ML-r²SCAN+rVV10 with HSE06 band edges gives the hexagonal GaS(0001)/cubic BaSnO3(100) heterojunction, coincidence cell 2 a valence-band offset (GaS minus BaSnO3) of 0.46 eV.

ML-r²SCAN+rVV10 with HSE06 band edges predicts that the orthorhombic SiSe2(010)/cubic AlP(110) heterojunction, coincidence cell 2 has a valence-band offset (SiSe2 minus AlP) of -0.21 eV.

ML-r²SCAN+rVV10 with HSE06 band edges gives Pm-3m LaAlO3(110) on P63/mmc WSe2(0001) a valence-band offset (LaAlO3 minus WSe2) of -2.32 eV.

ML-r²SCAN+rVV10 with HSE06 band edges predicts that the β-KBiS2(10-14)/hexagonal GaN(0001)A heterojunction has a valence-band offset (KBiS2 minus GaN) of 0.48 eV.

ML-r²SCAN+rVV10 with HSE06 band edges predicts that Cmcm CaSO4(001) on Pnma LaInO3(110) has a valence-band offset (CaSO4 minus LaInO3) of -1.43 eV.

ML-r²SCAN+rVV10 with HSE06 band edges predicts that the cubic KTaO3(110)/cubic Si(110) heterojunction, coincidence cell 2 has a valence-band offset (KTaO3 minus Si) of -3.38 eV.

ML-r²SCAN+rVV10 with HSE06 band edges predicts that the hexagonal Li3P(0001)/hexagonal CdSe(11-20) heterojunction has a valence-band offset (Li3P minus CdSe) of 0.94 eV.

ML-r²SCAN+rVV10 with HSE06 band edges gives the cubic ZnS(110)/cubic RbI(100) heterojunction a valence-band offset (ZnS minus RbI) of 0.12 eV.

ML-r²SCAN+rVV10 with HSE06 band edges gives the β-SiB3(110)/pyrochlore Gd2Sn2O7(110) heterojunction (remark: 4f levels left out) a valence-band offset (SiB3 minus Gd2Sn2O7) of 2.46 eV.

ML-r²SCAN+rVV10 with HSE06 band edges predicts that the cubic ZnS(110)/trigonal SrMg2Bi2(0001) heterojunction, coincidence cell 2 has a valence-band offset (ZnS minus SrMg2Bi2) of -2.27 eV.

ML-r²SCAN+rVV10 with HSE06 band edges gives the anti-bixbyite Mg3P2(100)/orthorhombic LaYO3(110) heterojunction a valence-band offset (Mg3P2 minus LaYO3) of 2.26 eV.

ML-r²SCAN+rVV10 with HSE06 band edges predicts that the tetragonal CaMoO4(112)/cubic Si(111) heterojunction has a valence-band offset (CaMoO4 minus Si) of -4.10 eV.

ML-r²SCAN+rVV10 with HSE06 band edges predicts that the fluorite CaF2(111)/trigonal HfS2(0001) heterojunction has a valence-band offset (CaF2 minus HfS2) of -2.74 eV.

ML-r²SCAN+rVV10 with HSE06 band edges gives P42/mnm ZnF2(110) on I-42m Cu2ZnGeS4(001) a valence-band offset (ZnF2 minus Cu2ZnGeS4) of -4.95 eV.

ML-r²SCAN+rVV10 with HSE06 band edges gives I41/amd ScVO4(101) on C2/c SnNb2O6(001) a valence-band offset (ScVO4 minus SnNb2O6) of -1.77 eV.

ML-r²SCAN+rVV10 with HSE06 band edges predicts that P63/mmc K3Sb(10-10) on P63/mmc LiO(0001) has a valence-band offset (K3Sb minus LiO) of 2.02 eV.